# Learned estimates of DFT results for materials that may not exist

ML-DFT-r2SCAN run on BaS4Y2 (space group Pnma), Ba_Y + Y_Ba antisite pair, charge: 0 finished: ΔE for site exchange of a nearby atom pair = 2.2 eV
ML-DFT-r2SCAN run on Sc5Si9Ti10 (space group P4mm), Si_Sc + Sc_Si antisite pair, charge: 0 finished: ΔE for site exchange of a nearby atom pair = 3.4 eV
ML-DFT-r2SCAN run on B3Co3Mn2Nb (space group Pmma), Nb_Mn + Mn_Nb antisite pair, charge: 0 finished: ΔE for site exchange of a nearby atom pair = 0.6 eV
ML-DFT-r2SCAN run on CZnS2 (space group Pmc21), Zn and C on each other's sites, charge: 0 finished: ΔE for site exchange of a nearby atom pair = 2.2 eV
ML-DFT-r2SCAN run on Al2C3Mg5 (space group R-3m), Al_Mg + Mg_Al antisite pair, charge: 0 finished: ΔE for site exchange of a nearby atom pair = 0.5 eV
ML-DFT-r2SCAN run on AuBiC2Sc4 (space group P-6m2), C_Bi + Bi_C antisite pair, charge: 0 finished: ΔE for site exchange of a nearby atom pair = 2.8 eV
ML-DFT-r2SCAN run on AlPd (space group P213), Al_Pd + Pd_Al antisite pair, charge: 0 finished: ΔE for site exchange of a nearby atom pair = 2.5 eV
ML-r2SCAN+rVV10 run on CdCl6K4 (space group R-3c), Cd_K + K_Cd antisite pair, charge: 0 finished: ΔE for site exchange of a nearby atom pair = 1.2 eV
ML-DFT-r2SCAN run on MgO6V2 (space group Pbcn), Mg–V antisite pair, charge: 0 finished: ΔE for site exchange of a nearby atom pair = 1.9 eV
ML-DFT-r2SCAN run on IrTa2Te6 (space group C2/m), Ta_Ir + Ir_Ta antisite pair, charge: 0 finished: ΔE for site exchange of a nearby atom pair = 1.3 eV
ML-DFT-r2SCAN run on Al2LiN4V (space group I-42m), V–Li antisite pair, charge: 0 finished: ΔE for site exchange of a nearby atom pair = 3.4 eV
ML-DFT-r2SCAN run on GeNi4 (space group I4/m), Ni_Ge + Ge_Ni antisite pair, charge: 0 finished: ΔE for site exchange of a nearby atom pair = 0.7 eV
ML-DFT-r2SCAN run on Hf4NPt2 (space group Fd-3m), Pt_Hf + Hf_Pt antisite pair, charge: 0 finished: ΔE for site exchange of a nearby atom pair = 2.5 eV
ML-DFT-r2SCAN run on B2CFe5 (space group I4/mcm), B_Fe + Fe_B antisite pair, charge: 0 finished: ΔE for site exchange of a nearby atom pair = 3.5 eV
ML-DFT-r2SCAN run on FOY (space group Fddd), F_O + O_F antisite pair, charge: 0 finished: ΔE for site exchange of a nearby atom pair = 0.6 eV
ML-DFT-r2SCAN run on AsCdCsO4 (space group P21/m), Cs_O + O_Cs antisite pair, charge: 0 finished: ΔE for site exchange of a nearby atom pair = 4.5 eV